Learned estimates of DFT results for possibly hypothetical materials (not calculations)

We ran ML-r²SCAN on Zr4Co3Ni (space group Pmm2) and found that its reflectivity (550 nm) is 56 %.
When Rh2YAg6 (space group P6/mmm) is calculated with ML-r²SCAN, the θ_D is 244 K.